Throughout this document, values are a machine-learned model's estimates of what the named functional would produce, not calculations or measurements. Some random noise has been added.

Using estimated HSE06 hybrid DFT, we find that the pairing energy (neutral defects, > 0 is attractive) for H on O's site next to interstitial H in InGaZnO4 (P2/m, an ordered alloy) is 0.5 eV.
Using estimated HSE06 hybrid DFT, we find that the pair binding energy (neutral pair from neutral constituents, isolated defects minus complex) for the (Bᵢ + V_Se) complex in 2H-tungsten diselenide is 3.64 eV.
We report the estimated HSE06 hybrid DFT pair binding energy (positive means attraction) for neutral pair from neutral constituents for the Cr–Pd complex (Crᵢ–Pd_{Zn}) in wurtzite zinc monoxide as 4.07 eV.
The neutral complex binding energy for the 1NN complex of an adsorbed palladium atom with beryllium on the Te sublattice in single-layer MoTe2, according to estimated HSE06 hybrid DFT, is 1.97 eV.
Modelling rhenium at a site normally held by Te next to one tantalum atom in place of a host Te atom in single-layer MoTe2 with estimated HSE06 hybrid DFT, one finds that the defect binding energy (pair and separate parts all uncharged, positive means bound) is 1.1 eV.
We report the estimated HSE06 hybrid DFT binding energy (positive if they attract) (between neutral defects) for As-site O adjacent to B-site Y in zinc-blende boron arsenide as 3.7 eV.
[estimated HSE06 hybrid DFT] The pair dissociation energy (energy needed to split the neutral pair into isolated neutral defects) for the nearest-neighbour configuration of antimony on the Se sublattice and hydrogen occupying one Se site in single-layer MoSe2 is 1.2 eV.
The estimated HSE06 hybrid DFT prediction for the complex binding energy (neutral pair from neutral constituents, positive means attraction) of the N–Sc complex (N_O–Sc_i) in zircon (ZrSiO4) is about 5.2 eV.
The estimated HSE06 hybrid DFT result for the complex binding energy for neutral defects (positive if bound) of a complex of a missing phosphorus atom and silver in an interstitial position in GaP is about 2.8 eV.
The E_b (neutral defects, positive = bound) that estimated HSE06 hybrid DFT assigns to an In(Si)-Pdᵢ pair in O₄SiZr (I4₁/amd, No. 141) is 5.7 eV.
For a boron interstitial complexed with aluminum-site gold (B_i–Au_Al) in zinc-blende AlAs, estimated HSE06 hybrid DFT gives the binding energy (positive means attraction) for neutral defects as about 3.7 eV.
Using estimated HSE06 hybrid DFT, we find that the binding energy for neutral pair from neutral constituents (> 0 is attractive) for interstitial B next to interstitial O in ZrSiO4 (I41/amd) is 5.4 eV.
Q: What is the estimated HSE06 hybrid DFT E_bind (positive if bound) for neutral defects for Cu at an interstitial site paired with Se-site Si (Cuᵢ–Si_Se) in ZnSe? A: 2.39 eV.
Estimated HSE06 hybrid DFT binding energy (positive if they attract) (between neutral defects) for Cd on In's site next to interstitial Zr in bixbyite In2O3 (Ia-3): about 3.9 eV.
For the As–Be complex (AsO–BeSn) in α-SnO, estimated HSE06 hybrid DFT gives the binding energy (positive if they attract) (between neutral defects) as 0.7 eV.
Going by estimated HSE06 hybrid DFT, the pairing energy for neutral defects (positive means attraction) for F substituting for O neighboring Pd at an interstitial site in fluorite CeO<sub>2</sub> should be 0.4 eV.
If estimated HSE06 hybrid DFT is used for the Se vacancy adjacent to W-site Zr in 2H-WSe$_2$, the resulting binding energy of the complex (positive means attraction) for neutral pair from neutral constituents is 0.5 eV.
